Estimated by a model fitted to DFT

* DyH₂ (110)/Ba₂NF (10-14): ML-r²SCAN+rVV10 (remark: this method failed a lab check: work of separation) work of separation W_sep 0.81 J m⁻²
* MnAl (001)/Lu (0001): ML-r²SCAN+rVV10 work of separation W_sep 3.36 J m⁻²